Estimates, from a fitted model

For each compound: ML-estimated transverse sound velocity [km/s]; ML-estimated thermal conductivity [W/(cm K)]; ML-estimated average atomic volume [Å³ per atom]
F$_2$, 1.4 0.0233 15.2
Na2K3SnP3, 2.3 0.0125 28
CdGd$_2$Ge$_2$, 2.4 0.097 23
AgCdScTe$_3$, 1.6 0.0070 29
Zr$_2$Ge, 3.4 0.284 19.8
ErAlPt, 1.9 0.172 19.0
Ge0.87Mn0.045Ta0.005Sb0.08Te (R3m), 1.8 0.0114 28
CaFe2Sb2 (P-3m1), 1.9 0.0265 21
Ca$_{0.72}$Sr$_{0.28}$Ir$_{1.92}$Si$_2$, 3.0 0.202 17.0
KSi2GaTe6, 1.5 0.0075 33
MgAgSbSe3 (F-43m), 1.7 0.00434 24
Cs$_3$TeC$_4$O$_{16}$, 1.7 0.0104 17.0
Zr0.9Ti0.1N0.935, 4.8 0.52 11.9
Sc$_{0.95}$Gd$_{0.05}$, 3.0 0.120 25
S6As3Ag, 1.7 0.0107 22
PbInNaS$_3$, 1.9 0.0079 24